A fitted model's guesses for known or invented materials (not first-principles results).

Calculations on the AlAs0.1875Sb0.8125/In0.5625Ga0.4375Sb heterojunction, strained to InP (001) with ML-HSE06 + spin-orbit coupling (remark: this method failed a lab check) yield a hole barrier from the first layer into the second of -0.78 eV. With ML-DFT-PBEsol, we obtain for tetragonal barium nickel silicide BaNi2Si2 [I4/mmm] a bulk modulus of 65 GPa. Calculations on K4Na2AlGa2Si2As5 [C2/c] with ML-r²SCAN+rVV10 (remark: without LO-TO splitting) yield a top optical phonon of 423 cm⁻¹. With ML-r²SCAN+rVV10, we obtain for cubic SrN2O6 (110) deposited on cubic aluminum arsenide (100) (remark: this method failed a lab check) a work of separation of 0.64 J/m². With ML-DFT-HSE06, we obtain for triclinic In38H24Co2N6O10 [P-1] a predicted band gap of 0.09 eV. With ML-r²SCAN+rVV10 with HSE06 band edges, we obtain for the zirconium nitride (100)/indium monoselenide monolayer junction (remark: this method failed a lab check) an electron barrier of 0.26 eV. With ML-DFT-r2SCAN, we obtain for the (010) monoclinic Yb4Sc3Zr7Ir8Cu3Zn6Sb4 surface [Cm] a surface energy of 1.57 J/m². Calculations on HfNiGe2MoO8 [C2] with ML-r²SCAN+U yield an energy of formation of -2.17 eV per atom. With ML-r²SCAN+rVV10, we obtain for monolayer MoSi2N4 on NbN(100) a unrelaxed work of separation of 0.66 J/m². Calculations on rhombohedral rubidium nickel sulfide Rb2Ni3S4 [R3] with ML-DFT-r2SCAN yield a predicted band gap of 0.76 eV. Calculations on the (20-25) surface of K2Pb3Br8 [R-3m] with ML-r²SCAN+rVV10 yield an ionization potential of 6.45 eV. With ML-DFT-HSE06, we obtain for hexagonal scandium fluoride ScF3 [P63/m] an electronic permittivity of 2.24. With ML-r²SCAN+rVV10, we obtain for two-layer BiPSe4 (remark: this method failed a lab check) a work of separation of 0.250 J/m². Calculations on HgZnSiS4 [I-4] with ML-DFT-r2SCAN yield a hole mass of 1.29 m_e. Calculations on aluminum replacing germanium in trigonal SrGeTeO6 [P312] with ML-DD-RSH-CAM (remark: further charges may be stable) yield a transition level above valence band (0/-1) of 2.82 eV. Calculations on the tantalum carbide (100)/hafnium diselenide monolayer junction with ML-r²SCAN+rVV10 yield a unrelaxed work of separation of 0.92 J/m².